Machine-learning estimates for real and hypothetical materials

With ML-r2SCAN+rVV10, we obtain for a tetragonal Sn(110)/pyrite-type RuTe2(110) stack (remark: this method failed a lab check) a work of separation per unit area of 1.48 J/m².
Calculations on a hexagonal BN(0001)/cubic BeS(110) stack with ML-r2SCAN+rVV10 (remark: this method failed a lab check) yield a work of separation per unit area of 0.26 J/m².
Calculations on an orthorhombic ZrTe5(010)/rhombohedral InGaZnO4(11-20) stack with ML-r2SCAN+rVV10 (remark: this method failed a lab check) yield a work of separation per unit area of 0.35 J/m².
Calculations on an orthorhombic Bi2TeO6(010)/cubic NaCl(100) stack with ML-r2SCAN+rVV10 (remark: this method failed a lab check) yield a work of separation per unit area of 0.70 J/m².
Calculations on I-42d MgGeAs2(001) on P6422 TaSi2(0001) with ML-r2SCAN+rVV10 (remark: this method failed a lab check) yield a work of separation per unit area of 2.18 J/m².
Calculations on a cubic Ba2MgWO6(110)/zinc-blende AlSb(110) stack with ML-r2SCAN+rVV10 (remark: this method failed a lab check) yield a work of separation per unit area of 0.91 J/m².
Calculations on Fm-3m PaN(100) on R3m InGaZnO4(11-20) with ML-r2SCAN+rVV10 (remark: this method failed a lab check) yield a work of separation per unit area of 2.57 J/m².
Calculations on a CsCl-type TbZn(111)/hexagonal AuSn(10-10) stack with ML-r2SCAN+rVV10 (remark: this method failed a lab check) yield a work of separation per unit area of 2.68 J/m².
With ML-r2SCAN+rVV10, we obtain for an antiperovskite Ti3InN(110)/cubic CdTe(111)A stack, coincidence cell 4 (remark: this method failed a lab check) a work of separation per unit area of 2.20 J/m².
With ML-r2SCAN+rVV10, we obtain for a tetragonal K2HgO2(001)/CsCl-type HoHg(100) stack (remark: this method failed a lab check) a work of separation per unit area of 2.77 J/m².
With ML-r2SCAN+rVV10, we obtain for a tetragonal LaOF(100)/rhombohedral Ti5Al2C3(0001) stack (remark: this method failed a lab check) a work of separation per unit area of 1.86 J/m².
With ML-r2SCAN+rVV10, we obtain for a tetragonal CuGaSe2(110)/cubic TiC(100) stack (remark: this method failed a lab check) a work of separation per unit area of 0.90 J/m².
Calculations on a trigonal BaMg2Bi2(10-11)/tetragonal Sr2TiO4(001) stack with ML-r2SCAN+rVV10 (remark: this method failed a lab check) yield a work of separation per unit area of 0.88 J/m².
Calculations on a hexagonal MnTe(0001)/cubic PtP2(100) stack with ML-r2SCAN+rVV10 (remark: this method failed a lab check) yield a work of separation per unit area of 1.23 J/m².
With ML-r2SCAN+rVV10, we obtain for a cubic ZnSe(111)A/tetragonal AgYTe2(101) stack (remark: this method failed a lab check) a work of separation per unit area of 0.75 J/m².
With ML-r2SCAN+rVV10, we obtain for a cubic V3Sb(110)/cubic ZnSe2(110) stack (remark: this method failed a lab check) a work of separation per unit area of 4.59 J/m².